Estimated by a model fitted to DFT

Task: estimate the estimated HSE06 result for a single C atom replacing Si next to interstitial K in 3C-SiC.
Answer: binding energy (Fermi level at the valence band's top) 0.41 eV

Q: What does ML-predicted HSE06 give for a nearest-neighbor pair of a F atom at an interstitial site and Cl substituting for O in alpha-Al2O3 (space group R-3c)?
A: The equilibrium binding energy at the valence band's top is 0.42 eV.

Q: What does ML-estimated HSE06 give for a B_Zn substitution paired with Na substituting for Zn in wurtzite ZnO?
A: The binding energy (positive if they attract) (B_Zn(+1) + Na_Zn(-1) → B_Zn–Na_Zn(0)) is 0.79 eV.

Task: estimate the ML-predicted HSE06 result for interstitial Mn as a nearest neighbour of the O_i defect in monoclinic HfO2.
Answer: pair binding energy (Mn_i(+4) + O_i(0) → Mn_i–O_i(+4)) 0.34 eV